BaIrZnGa2 (P4/mmm) | ML-r2SCAN | longitudinal sound speed 4.15 km/s
PtSnS4 (P2/m) | ML-r2SCAN+rVV10 | longitudinal sound speed 3.64 km/s
tetragonal Sr2Al3Ag3Pt4 (P-42m) | ML-r2SCAN | longitudinal sound speed 3.78 km/s
monoclinic Y6Al2O (P2_1/c) | ML-r2SCAN | longitudinal sound speed 4.91 km/s
FeCoP2 (Ibam) | ML-r2SCAN | longitudinal sound speed 7.82 km/s
tetragonal Se5Pd11 (P4/mmm) | ML-r2SCAN | longitudinal sound speed 4.14 km/s
orthorhombic Mg3V3Ir2 (Pmm2) | ML-r2SCAN | longitudinal sound speed 4.96 km/s
monoclinic La3Al4Ge2 (C2/m) | ML-r2SCAN | longitudinal sound speed 5.32 km/s